crystal & symmetry & functional & formation energy per atom [eV per atom] \\
\hline
NaCa(NH)(NH2) & P21/m & ML-vdW-DF3-opt2 & -0.60 \\